Within ML-HSE06 + spin-orbit coupling, Al<sub>0.25</sub>Ga<sub>0.75</sub>As<sub>0.875</sub>P<sub>0.125</sub>/Al<sub>0.1875</sub>Ga<sub>0.8125</sub>As<sub>0.125</sub>Sb<sub>0.875</sub>, strained to GaAs (001) (remark: this method failed a lab check) is found to have a conduction band lineup (Al<sub>0.1875</sub>Ga<sub>0.8125</sub>As<sub>0.125</sub>Sb<sub>0.875</sub> measured from Al<sub>0.25</sub>Ga<sub>0.75</sub>As<sub>0.875</sub>P<sub>0.125</sub>) of 0.0 eV.
GaAs0.4375Sb0.5625/Al0.5Ga0.5P0.25Sb0.75 on GaAs(001) was studied in ML-HSE06 + spin-orbit coupling (remark: this method failed a lab check), where its conduction band lineup (Al<sub>0.5</sub>Ga<sub>0.5</sub>P<sub>0.25</sub>Sb<sub>0.75</sub> measured from GaAs<sub>0.4375</sub>Sb<sub>0.5625</sub>) equals -0.1 eV.
Within ML-HSE06 + spin-orbit coupling, Zn0.625Cd0.375Se/AlAs on Zn0.625Cd0.375Se(001) (remark: this method failed a lab check) is found to have a conduction band lineup (AlAs measured from Zn<sub>0.625</sub>Cd<sub>0.375</sub>Se) of 0.5 eV.
GaAs<sub>1−x</sub>P<sub>x</sub> (x = 0.8125)/Ge, strained to GaAs (001) was studied in ML-HSE06 + spin-orbit coupling (remark: this method failed a lab check), where its conduction band lineup (Ge measured from GaAs<sub>0.1875</sub>P<sub>0.8125</sub>) equals -0.1 eV.
GaAs<sub>1−x</sub>Sb<sub>x</sub> (x = 0.5)/In<sub>0.375</sub>Al<sub>0.3125</sub>Ga<sub>0.3125</sub>P, strained to GaP (001) was studied in ML-HSE06 + spin-orbit coupling (remark: this method failed a lab check), where its conduction band lineup (In<sub>0.375</sub>Al<sub>0.3125</sub>Ga<sub>0.3125</sub>P measured from GaAs<sub>0.5</sub>Sb<sub>0.5</sub>) equals 0.0 eV.
Within ML-HSE06 + spin-orbit coupling, Zn0.375Cd0.625Se/AlAs0.0625Sb0.9375 on In0.0625Al0.9375Sb(001) (remark: this method failed a lab check) is found to have a conduction band lineup (AlAs<sub>0.0625</sub>Sb<sub>0.9375</sub> measured from Zn<sub>0.375</sub>Cd<sub>0.625</sub>Se) of 1.1 eV.
AlAs/Al0.8125Ga0.1875As on GaAs0.5P0.5(001) was studied in ML-HSE06 + spin-orbit coupling (remark: this method failed a lab check), where its conduction band lineup (Al<sub>0.8125</sub>Ga<sub>0.1875</sub>As measured from AlAs) equals 0.1 eV.
ZnS0.25Te0.75/Hg0.25Mg0.75Se on InP(001) was studied in ML-HSE06 + spin-orbit coupling (remark: this method failed a lab check), where its conduction band lineup (Hg<sub>0.25</sub>Mg<sub>0.75</sub>Se measured from ZnS<sub>0.25</sub>Te<sub>0.75</sub>) equals -0.7 eV.